Estimates for ideal, clean interfaces

crystal, functional, remark, result
cubic TbMg(110) on top of tetragonal TiSb₂(101), ML-predicted r2SCAN+rVV10, -, work of interfacial separation 2.11 J/m²
Pm-3m LaMg(110) on I-4 Zr3Te(100), ML-predicted r2SCAN+rVV10, -, work of interfacial separation 2.06 J/m²
LaGaO₃(120) (orthorhombic perovskite structure)/Re(0001) interface, ML-predicted r2SCAN+rVV10, this method failed a lab check: a work of adhesion's change between two substrates, work of separation (WoS) 1.66 J/m²
trigonal PtTe₂(0001) on top of cubic RbI(110), ML-predicted r2SCAN+rVV10, this method failed a lab check: work of separation, work of interfacial separation 0.23 J/m²